Machine-learning estimates, not calculations

When the hexagonal InN(10-10)/cubic BaSnO3(100) interface is calculated with estimated r²SCAN+rVV10, the work per unit area to separate the interface into two free surfaces is 1.69 J/m².
When the cubic ThN(100)/cubic ScPt3(100) interface is calculated with estimated r²SCAN+rVV10, the work per unit area to separate the interface into two free surfaces is 3.77 J/m².